Surrogate-model predictions

[ML-HSE06] zinc-blende GaAs (space group F-43m), nearest-neighbor pair of a Cr_i interstitial and N replacing an As atom: E_B (neutral) = 0.44 eV
[estimated HSE06] wurtzite GaN (space group P63mc), Cl-on-N substitution immediately neighbouring Mo occupying one Ga site: defect-pair binding energy for Cl_N(+2) + Mo_Ga(+1) → Cl_N–Mo_Ga(+3) = -0.77 eV
[surrogate HSE06] bulk 2H-WSe2, F_Se-Cl_i complex: binding energy for F_Se(0) + Cl_i(+1) → F_Se–Cl_i(+1) = 0.74 eV
[ML-estimated HSE06] wurtzite AlN (space group P63mc), Cl_N-Mn_i complex: binding energy (positive if they attract) (Cl_N(0) + Mn_i(-1) → Cl_N–Mn_i(-1)) = 0.88 eV
[estimated HSE06] α-quartz GeO2 (space group P3121), substitutional Mg on the Ge site directly beside the W-on-Ge substitution: neutral binding energy = 4.52 eV
[estimated HSE06] bixbyite In2O3, K on the In sublattice next to the V_In defect: charge-conserving binding energy for K_In(0) + v_In(+1) → K_In–v_In(+1) = 2.69 eV
[ML-HSE06] antiferrodistortive SrTiO3, La_Sr-Zr_Sr complex: equilibrium binding energy at the conduction band's bottom = -0.1 eV
[ML-estimated HSE06] wurtzite ZnO (space group P63mc), cadmium in place of one zinc atom paired with sulfur at an oxygen site: E_B (neutral) = -0.04 eV
[estimated HSE06] diamond, Bi_C substitution paired with In in place of one C atom: binding energy (Fermi level at the conduction band's bottom) = -0.58 eV
[ML-HSE06] 4H-SiC (space group P63mc), Mg on Si's site next to Na on Si's site: complex binding energy, Mg_Si(-2) + Na_Si(-2) → Mg_Si–Na_Si(-4) = -1.35 eV
[ML-estimated HSE06] Hf0.5Zr0.5O2 in hafnia's polar orthorhombic form, with Hf and Zr in alternate (001) planes, 1NN complex of Ba occupying one Hf site with C at a site normally held by Zr: energy gain upon Ba_Hf(-2) + C_Zr(-2) → Ba_Hf–C_Zr(-4) = 0.61 eV
[ML-HSE06] beta-Ga2O3, first-neighbour pair formed by Si substituting for Ga and the Hf-on-Ga substitution: Fermi-level-dependent binding energy at the host's own trapped hole's level = -0.28 eV